Estimates from a network trained on simulations for materials that may not exist

Calculations on V2AlGeO (I-4, #82) with ML-DFT (r2SCAN) yield a direction-averaged coefficient of linear thermal expansion (CLTE) at 300 K of 10.8 10⁻⁶/K. Calculations on X1 phase Y2SiO5 with ML-DFT (r2SCAN) yield a direction-averaged coefficient of linear thermal expansion (CLTE) at 300 K of 6.8 10⁻⁶/K. With ML-r²SCAN, quasi-harmonic to first order, we obtain for LiO (Pnma, #62) a direction-averaged linear expansion coefficient αL(300 K) computed with the r2SCAN functional of 25.7 10⁻⁶/K. With ML-DFT (r2SCAN), we obtain for Co5Ge3 (P6_3/mcm, #193) a direction-averaged coefficient of linear thermal expansion (CLTE) at 300 K of 14.2 10⁻⁶/K.